At the ML-DFT-r2SCAN level, crystalline ReW in contact with amorphous HfO₂, with 2 O/nm² at the interface (remark: a learned potential made the glass) shows a work of separation W_sep without relaxation of 2.84 J m-2.